Surrogate-model predictions

ML-r²SCAN+rVV10 gives Fm-3m YH2(111) on Fd-3m LaPt2(111) a work of separation per unit area of 1.88 J/m^2.

ML-r²SCAN+rVV10 predicts that Ta₃AlC₂(0001) grown on BaAg₂(011) has a work of separation per unit area of 2.09 J/m^2.

ML-r²SCAN+rVV10 gives Pm-3m Po(100) on I-4 BAsO4(100) (remark: this method failed a lab check: work of separation) a work of separation per unit area of 0.36 J/m^2.

ML-r²SCAN+rVV10 gives BaF₂(111) grown on ZnTe(111)A a work of separation per unit area of 0.5 J/m^2.

ML-r²SCAN+rVV10 gives Pd(111) grown on YCu₅(101̄0) a work of separation per unit area of 4.25 J/m^2.

ML-r²SCAN+rVV10 predicts that RbErO₂(0001) grown on InAs(111)A has a work of separation per unit area of 0.29 J/m^2.

ML-r²SCAN+rVV10 predicts that LaMg(111) grown on ZrIr₃(100) has a work of separation per unit area of 3.98 J/m^2.

ML-r²SCAN+rVV10 predicts that ScPt(111) grown on ScTaO₄(010) (remark: this method failed a lab check: work of separation) has a work of separation per unit area of 1.52 J/m^2.

ML-r²SCAN+rVV10 gives I4/mmm Cs2HgO2(110) on Fm-3m SrSe(100) a work of separation per unit area of 0.53 J/m^2.

ML-r²SCAN+rVV10 predicts that Cr(110)/wolframite-type MgWO₄(1̄11) (remark: this method failed a lab check: a work of adhesion's change between two substrates) has an interface separation energy of 1.86 J/m^2.

ML-r²SCAN+rVV10 gives Cs₂HgO₂(001) grown on CuScS₂(112̄0) a work of separation per unit area of 0.72 J/m^2.

ML-r²SCAN+rVV10 predicts that C2/m Nb2Se(001) on Pbcn W2C(111) has a work of separation per unit area of 2.62 J/m^2.

ML-r²SCAN+rVV10 predicts that ScSb(100) grown on As₂S₃(010) (remark: this method failed a lab check: work of separation) has a work of separation per unit area of 0.31 J/m^2.

ML-r²SCAN+rVV10 gives Cu₂ZnGeTe₄(001) grown on BiInO₃(110) a work of separation per unit area of 0.97 J/m^2.

ML-r²SCAN+rVV10 gives Fm-3m HfN(100) on Fm-3m LaH2(110) a work of separation per unit area of 1.21 J/m^2.

ML-r²SCAN+rVV10 gives I-42m Cu2CdGeTe4(001) on I-42d CdSiAs2(101) a work of separation per unit area of 0.56 J/m^2.

ML-r²SCAN+rVV10 predicts that Ti₅Si₄(001) grown on LaSn₃(100) has a work of separation per unit area of 2.6 J/m^2.

ML-r²SCAN+rVV10 gives Hf₃Si₂(110) grown on Ti₅Si₃(101̄0) a work of separation per unit area of 4.15 J/m^2.

ML-r²SCAN+rVV10 predicts that HfGe₂(010) grown on t-ZrO₂(001) (remark: this method failed a lab check: work of separation) has a work of separation per unit area of 2.11 J/m^2.

ML-r²SCAN+rVV10 predicts that SrHBr(001) grown on BaBiO₃(101̄) has a work of separation per unit area of 0.67 J/m^2.

ML-r²SCAN+rVV10 predicts that Pm-3m ScPd3(110) on P42/mnm GeO2(101) (remark: this method failed a lab check: work of separation) has a work of separation per unit area of 2.79 J/m^2.

ML-r²SCAN+rVV10 gives Ir₃Ge₇(100) grown on Cd(101̄1) a work of separation per unit area of 1.49 J/m^2.

ML-r²SCAN+rVV10 predicts that NbSi₂(101̄1) grown on Ti₂AlN(0001) has a work of separation per unit area of 4.57 J/m^2.

ML-r²SCAN+rVV10 gives Y(0001)/Ta-terminated TaN(101̄1) (tungsten carbide type) (remark: this method has passed no lab check, and failed one on pairs that react) an interface separation energy of 3.1 J/m^2.

ML-r²SCAN+rVV10 predicts that SnF₃(100) grown on PbF₄(001) has a work of separation per unit area of 0.63 J/m^2.

ML-r²SCAN+rVV10 gives orthorhombic perovskite BaTiO₃(010) grown on InS(100) a work of separation per unit area of 0.53 J/m^2.

ML-r²SCAN+rVV10 predicts that RbYS₂(101̄4) grown on InGaAs₂(100) [zincblende (110)] has a work of separation per unit area of 0.53 J/m^2.

ML-r²SCAN+rVV10 predicts that Y₂C(0001) grown on SnSe(100) [Pnma] (remark: this method failed a lab check: work of separation) has a work of separation per unit area of 1.87 J/m^2.

ML-r²SCAN+rVV10 predicts that P-3m1 SnS2(0001) on P-3m1 CaMg2As2(0001) has a work of separation per unit area of 0.56 J/m^2.

ML-r²SCAN+rVV10 gives Fm-3m Co2FeGa(100) on Pm-3m Mg3NF3(100) (remark: this method failed a lab check: work of separation) a work of separation per unit area of 2.24 J/m^2.

ML-r²SCAN+rVV10 predicts that Pm-3m NbRh3(111) on Fd-3m HfW2(111) has a work of separation per unit area of 5.65 J/m^2.

ML-r²SCAN+rVV10 gives Pm-3m PdCu3(110) on I41/amd TiO2(101) (remark: this method failed a lab check: work of separation) a work of separation per unit area of 1.16 J/m^2.